Machine-learning estimates, not calculations

| crystal | case | functional | E$_{bind}$ (positive = bound) for Fermi energy at the valence band edge [eV] |
|---|---|---|---|
| ZnSe | complex formed by yttrium substituting for zinc and cadmium substituting for zinc | surrogate HSE | 0.06 |